Machine-learning estimates, not calculations

{"compound": "cubic Sc2O3", "space_group": "Ia-3", "system": "nearest-neighbour configuration of Cu occupying one Sc site and the P-on-Sc substitution", "method": "ML-estimated HSE06", "fixed-charge binding energy (q = 0) [eV]": 1.65}
{"compound": "quartz (SiO2)", "space_group": "P3221", "system": "Li atom at an interstitial site beside a Cd_Si substitution", "method": "estimated HSE06", "reaction energy gain for Cd_Si(-1) + Li_i(+1) → Cd_Si–Li_i(0) [eV]": 1.69}
{"compound": "m-HfO2", "system": "nearest-neighbor pair of a Li_i interstitial and a Cr atom at an interstitial site", "method": "ML-HSE06", "remark": "shallow levels aren't counted", "transition level for +4/+3 relative to the VBM [eV]": 1.93}
{"compound": "wurtzite ZnO", "system": "nearest-neighbor pair of a Ti atom occupying a Zn site and F substituting for O", "method": "ML-HSE06", "binding energy associated with F_O(+1) + Ti_Zn(+1) → F_O–Ti_Zn(+2) [eV]": -0.71}